GdO<sub>16</sub>P<sub>4</sub>Y<sub>3</sub> (#21); ML-r2SCAN (remark: without LO-TO splitting); highest optical phonon frequency at Γ: 1114 cm-1
ordered Gd<sub>2</sub>W<sub>1.75</sub>Mo<sub>1.25</sub>O<sub>12</sub> (#1); ML-r2SCAN (remark: without LO-TO splitting); highest optical phonon frequency at Γ: 1031 cm-1
Cr<sub>2</sub>CuO<sub>6</sub>V (#146); ML-r2SCAN+U (remark: without LO-TO splitting); highest optical phonon frequency at Γ: 672 cm-1
thallous arsenate (#173); ML-r2SCAN (remark: without LO-TO splitting); highest optical phonon frequency at Γ: 792 cm-1